## Y3Ti2Sb2P6Ru6 (Fmm2)
ML-r²SCAN results
energy of the lowest plasmon mode: 20 eV

## platinum iron silicide (PtFeSi) (#62)
ML-r²SCAN results
energy of the lowest plasmon mode: 21 eV

## lanthanum beryllium silicide (LaBe2Si2) (#74)
ML-r²SCAN results
energy of the lowest plasmon mode: 15 eV

## NdHg3 (P63/mmc)
ML-r²SCAN results
energy of the lowest plasmon mode: 10 eV

## H4SrAl5Sn (#187)
ML-r²SCAN results
energy of the lowest plasmon mode: 13 eV

## yttrium molybdenum nitride (YMoN2) (#166)
ML-r²SCAN results
energy of the lowest plasmon mode: 13 eV

## lanthanum iron antimonide (La3FeSb) (#87)
ML-r2SCAN+rVV10 results
energy of the lowest plasmon mode: 12 eV

## intermetallic Hf4RhZn3 (#123)
ML-r²SCAN results
energy of the lowest plasmon mode: 15 eV

## Sc3Cl2PtIn3 (#189)
ML-r²SCAN results
energy of the lowest plasmon mode: 13 eV

## mercury oxide (HgO) (#225)
ML-r2SCAN+rVV10 results
energy of the lowest plasmon mode: 3 eV

## intermetallic VAu2 (#191)
ML-r²SCAN results
energy of the lowest plasmon mode: 11 eV

## intermetallic BaCa8In6Ga6 (#127)
ML-r²SCAN results
energy of the lowest plasmon mode: 12 eV

## Sr4Ge2CN (#164)
ML-r²SCAN results
energy of the lowest plasmon mode: 10 eV

## Y2Ir5GeB2 (#127)
ML-r²SCAN results
energy of the lowest plasmon mode: 19 eV

## La4Zn (I4/m)
ML-r²SCAN results
energy of the lowest plasmon mode: 10 eV

## intermetallic Y4Sn3Bi11Pb2 (#65)
ML-r2SCAN+rVV10 results
energy of the lowest plasmon mode: 14 eV

## intermetallic Zr4CrCu3 (#123)
ML-r²SCAN results
energy of the lowest plasmon mode: 15 eV

## intermetallic HfTaZr14 (#65)
ML-r²SCAN results
energy of the lowest plasmon mode: 13 eV

## intermetallic Au3ZnGa3 (#122)
ML-r²SCAN results
energy of the lowest plasmon mode: 12 eV

## strontium nickel copper antimonide (Sr2Ni3CuSb4) (#115)
ML-r²SCAN results
energy of the lowest plasmon mode: 14 eV

## intermetallic La2Ni3Bi2 (#12)
ML-r2SCAN+rVV10 results
energy of the lowest plasmon mode: 13 eV

## SiNi2Ir (P4bm)
ML-r²SCAN results
energy of the lowest plasmon mode: 21 eV

## intermetallic CaRuNb2Ga4 (#166)
ML-r²SCAN results
energy of the lowest plasmon mode: 16 eV

## intermetallic La8HfIr2Pd4 (#65)
ML-r²SCAN results
energy of the lowest plasmon mode: 11 eV

## Mg3TiB10Ir6Os8 (#160)
ML-r²SCAN results
energy of the lowest plasmon mode: 23 eV

## intermetallic SrInAg2Sn (#31)
ML-r²SCAN results
energy of the lowest plasmon mode: 11 eV

## intermetallic CaRhZn2 (#62)
ML-r²SCAN results
energy of the lowest plasmon mode: 12 eV

## Sc6TiGa7Co4Ni14 (I4/mmm)
ML-r²SCAN results
energy of the lowest plasmon mode: 15 eV

## LiHf4NbFe4Pd6 (#166)
ML-r²SCAN results
energy of the lowest plasmon mode: 12 eV

## Ba17MgAg6SbN4 (#11)
ML-r2SCAN+rVV10 results
energy of the lowest plasmon mode: 8 eV

## intermetallic Sc4AuAl3 (#123)
ML-r²SCAN results
energy of the lowest plasmon mode: 14 eV

## intermetallic Ba3Pd7Au2 (#166)
ML-r²SCAN results
energy of the lowest plasmon mode: 9 eV